1. Ca2Rh3As4 (Fmmm): ML-r²SCAN fraction of incident sunlight absorbed by an opaque specimen 52.2 %